Surrogate-model predictions

Crystal; Symmetry; System; Functional; Result
monoclinic HfO2; -; complex of La on the Hf site and interstitial Fe; ML-HSE06; Fermi-level-dependent binding energy at mid-gap 0.51 eV
bixbyite Sc2O3; -; nearest-neighbor pair of a Cu interstitial and In replacing a Sc atom; surrogate HSE06; binding energy (positive if they attract) (In_Sc(0) + Cu_i(-1) → In_Sc–Cu_i(-1)) 0.49 eV
wurtzite GaN; -; single C atom replacing Ga and Re on the Ga sublattice on neighbouring sites; estimated HSE06; binding energy of the complex formed via C_Ga(+1) + Re_Ga(+1) → C_Ga–Re_Ga(+2) 0.26 eV
wurtzite AlN; -; Ca_Al substitutional defect as a nearest neighbour of Fe substituting for Al; ML-estimated HSE06; complex binding energy with E_F at the conduction band's bottom -0.43 eV
4H-SiC; -; substitutional Sc on the Si site in the first coordination shell of the Ni interstitial; ML-estimated HSE06; binding energy in the neutral charge state 1.7 eV
monoclinic Ga2O3; -; P on the O sublattice directly beside a vacancy left by a missing Ga atom; estimated HSE06; pair binding energy (P_O(+4) + v_Ga(+1) → P_O–v_Ga(+5)) 8.3 eV
zinc-blende InP; F-43m; C_P-Ti_In pair; ML-HSE06; binding energy for E_F pinned at the valence band's top 0.41 eV
wurtzite ZnO; -; P on Zn's site next to interstitial H; ML-predicted HSE06; neutral binding energy 0.23 eV
bixbyite In2O3; -; substitutional Re on the In site adjacent to P on the O sublattice; ML-estimated HSE06; binding energy with pair and constituents neutral 2.02 eV
β-Si3N4; -; complex of the B-on-Si substitution and a vacancy left by a missing Si atom at nearest-neighbour separation; ML-HSE06; binding energy of the -5 complex -1.72 eV
rutile SnO2; -; In_Sn-In_Sn pair; surrogate HSE06; binding energy of the neutral pair 0.73 eV
sphalerite ZnSe; -; 1NN complex of a single N interstitial with an interstitial C atom; ML-HSE06; binding energy (positive if they attract) (between neutral defects) 1.81 eV
HfSiO4; I41/amd; In on Hf's site next to Re on Si's site; surrogate HSE06; binding energy for In_Hf(-1) + Re_Si(+3) → In_Hf–Re_Si(+2) 1.09 eV
cubic GaAs; -; substitutional Zn on the Ga sublattice next to a Zr atom occupying a Ga site; ML-estimated HSE06; binding energy (positive if they attract) (between neutral defects) 1.67 eV
bulk 2H-WS2; -; La_W-C_i complex; estimated HSE06; charge-conserving binding energy for La_W(-1) + C_i(+2) → La_W–C_i(+1) 1.76 eV
zinc-blende ZnS; -; As on Zn's site next to Sc on Zn's site; ML-predicted HSE06; binding energy of the pair in charge state 0 0.78 eV
CuAu-I ordered InGaAs2; P-4m2; nearest-neighbour pair of Zr substituting for In and one Be atom in place of a host Ga atom, an ordered alloy; ML-estimated HSE06; binding energy (attraction positive) for Be_Ga(-1) + Zr_In(+1) → Be_Ga–Zr_In(0) 0.25 eV
θ-Al2O3; -; La on the Al site paired with a W atom occupying an Al site; ML-estimated HSE06; binding energy of the complex formed via La_Al(0) + W_Al(+2) → La_Al–W_Al(+2) 0.19 eV
zinc-blende ZnTe; -; Se on the Te sublattice adjacent to one Li atom in an interstitial position; ML-HSE06; defect-pair binding energy for Se_Te(0) + Li_i(+1) → Se_Te–Li_i(+1) 0.07 eV
alpha-quartz SiO2; P3221; As_Si-Te_O pair; estimated HSE06; charge-neutral pair binding energy 1.45 eV
Si-I; -; interstitial Cu next to interstitial F; ML-estimated HSE06; binding energy, neutral complex from neutral partners 1.43 eV
rock-salt MgO; -; nearest-neighbour pair of interstitial F and the Li interstitial; ML-HSE06; binding energy evaluated at mid-gap 0.75 eV
quartz-type GeO2; -; complex of substitutional Cd on the Ge sublattice and Sb substituting for Ge; ML-estimated HSE06; binding energy (positive if they attract) (Cd_Ge(0) + Sb_Ge(+1) → Cd_Ge–Sb_Ge(+1)) 0.44 eV
2H-MoS2; -; nearest-neighbour pair of an interstitial O atom and one Nb atom in place of a host Mo atom; ML-predicted HSE06; binding energy (positive if they attract) (between neutral defects) 0.08 eV